# Approximate values from a learned model for known or invented materials (not calculations)

AcLaB6H24 in P-1, triclinic | ML-r2SCAN meta-GGA | effective mass of a hole (m*h) 3.3 m0
RaCa3MnS5 in P63/mmc, hexagonal | ML-r2SCAN meta-GGA (remark: without LO-TO splitting) | top zone-centre optical mode 332 cm⁻¹
Pd6Sn2S in P-62m, hexagonal | ML-r2SCAN meta-GGA | bulk modulus B 143 GPa
KGd(CO3)2 in R-3, (0001) surface, from the bulk band edges | ML-r2SCAN meta-GGA | valence band maximum below the vacuum level 5.03 eV
CaNi3CuB in P6/mmm, (0001) surface | ML-r2SCAN meta-GGA | surface energy σ 1.72 J/m^2
DyAsO3 in Pnma, (011) surface, from the bulk band edges | ML-HSE06 hybrid DFT (remark: 4f levels left out) | valence band maximum below the vacuum level 5.92 eV
AlAs0.9375P0.0625/In0.5625Al0.0625Ga0.375P on GaAs(001) | ML-HSE06 with spin–orbit coupling (remark: this method failed a lab check) | conduction band offset Ec(second layer) − Ec(first layer) 0.03 eV
K5In4Cu2SbSe10 in Pmc21, orthorhombic, at T = 300 K | ML-r²SCAN+rVV10 | monoisotopic lattice thermal conductivity 0.67 W/mK